# Machine-learning estimates (not simulated directly)

Ca2BiNbO6 (space group C2/m, No. 12); ML-r2SCAN+U; conduction-band effective mass 0.77 m0
Li4VRhO6 (space group C2/c, No. 15); ML-r2SCAN; conduction-band effective mass 3.8 m0
Nd3Cu4Sn4 (space group Immm, No. 71), (0 1 1) face; ML-PBEsol; E_vac − E_F 3.76 eV
Gd3NbO7 (space group C2221, No. 20), at 300 K; ML-r2SCAN+U; lattice thermal conductivity without isotope scattering 2.18 W/mK
PtRhO4 (space group P2/m), (20-1) surface; ML-PBEsol; surface energy σ 1.36 J/m²
R-3m Bi2Te3(0001) on P-4m2 AlGaAs2(100) [zincblende (110)]; ML-r2SCAN+rVV10 with HSE06 band edges; VBO (Bi2Te3 − AlGaAs2) -0.30 eV
potassium(110)/K-terminated cubic perovskite-structured potassium magnesium fluoride (001) interface; ML-r2SCAN+rVV10 with HSE06 band edges; φ_Bn 2.23 eV
barium zirconate/BiAl0.25Sc0.75O3 heterojunction, strained to Ba0.5Pb0.5Zr0.5Sn0.5O3 (001); an ML model of a dielectric-dependent hybrid+SOC (remark: this method failed a lab check); VBO (BaZrO3 − BiAl0.25Sc0.75O3) -1.00 eV
Hg0.6875Cd0.3125S0.8125Se0.1875/ZnSe0.9375Te0.0625 heterojunction, strained to InP (001); ML-HSE06+SOC (remark: this method failed a lab check); CBO (ZnSe0.9375Te0.0625 − Hg0.6875Cd0.3125S0.8125Se0.1875) 1.34 eV
PrHf2N4 (space group I-42d), neutral N vacancy, N-rich; ML-r2SCAN; defect formation enthalpy ΔH_f -0.78 eV
MnSn2I6 (space group C2/m, No. 12), (0 1 0) face; ML-r2SCAN; E_vac − E_VBM 5.93 eV
YRh5 on Ga2AsSb(110); ML-r2SCAN with HSE06 band edges (remark: this method failed a lab check); φ_Bn 0.15 eV
Ti11Sb6N3 (space group R-3m); ML-r2SCAN; unscreened plasma frequency 2.06 eV
PbTiO3/LaSc0.75In0.25O3 on SrTiO3(001); an ML model of a dielectric-dependent hybrid+SOC (remark: this method failed a lab check); CBO (LaSc0.75In0.25O3 − PbTiO3) 3.06 eV
Ni5P3 (space group C2/c, No. 15), neutral V_Ni center, Ni-rich; ML-r2SCAN; defect formation enthalpy ΔH_f 0.62 eV
two-layer Sr2CoO2Cl2 slab; ML-r2SCAN+rVV10 (remark: this method failed a lab check); W_sep 0.367 J/m²
CaYPt2 (space group Amm2); ML-r2SCAN; bulk modulus B 88 GPa
CrUN2 (space group I4mm, No. 107); ML-r2SCAN; Drude plasma frequency calculated with r2SCAN 1.48 eV
amorphous Zr44Si16N40; ML-r2SCAN (remark: a learned potential made the glass); formation energy -1.30 eV/atom
Sr2MgCu3Sn4 (space group P-4m2), (110) surface; ML-r2SCAN; energy of hydrogen adsorption with the regularized-restored SCAN (r²SCAN) functional -0.24 eV
Y3CrO6 (space group R-3, No. 148), (21-34) face; ML-RPBE; energy of hydrogen adsorption with the revised Perdew–Burke–Ernzerhof (RPBE) functional -0.18 eV
CaCu8Sb4 (space group I4/m, No. 87); ML-r2SCAN; formation enthalpy -0.10 eV/atom
C4Se5 (space group Pna21, No. 33), (2 0 1) face; ML-r2SCAN+D4; surface energy σ 0.17 J/m²
amorphous La54Si37Mg9 oxynitride with 21% N; ML-r2SCAN (remark: a learned potential made the glass); predicted E_g including tail states 3.25 eV
IrAu2Ga2 (space group Cmmm, No. 65); ML-r2SCAN; unscreened plasma frequency 6.07 eV
BeSnAsP (space group I212121, No. 24), Al_Sn center, in the growth that favours it most; ML-r2SCAN with HSE06 band edges (remark: further charges may be stable); energy of defect formation with the Fermi level at the gap centre 0.04 eV
HfPS (space group Immm), (105) surface; ML-r2SCAN; surface energy σ 0.77 J/m²
PbGe2Te3 (space group Cmc21, No. 36); ML-r2SCAN+rVV10; conduction-band effective mass 0.31 m0
film of ScCu2Ga on AlGaN2(10-10); ML-r2SCAN; interfacial energy 0.00 J/m²
film of ruthenium on O-terminated diamond(111); ML-r2SCAN with HSE06 band edges (remark: this method failed a lab check); φ_Bn 3.70 eV
KInSe2 (space group I4/mcm, No. 140), temperature: 300; ML-r2SCAN+rVV10; r2SCAN-BTE orientationally averaged lattice thermal conductivity at 300 K in the isotopically pure limit 2.17 W/mK
monolayer α-In2Se3 (tetrahedral In down) on TaN(110); ML-r2SCAN+rVV10; rigid work of separation 4.72 J/m²